Estimated by a model fitted to DFT

Cr(110) bonded to corundum-structured In2O3(11−20) by ML-estimated r2SCAN+rVV10 (remark: this method failed a lab check: a work of adhesion's change between two substrates) -> ideal work of separation (W_sep) 3.43 J/m^2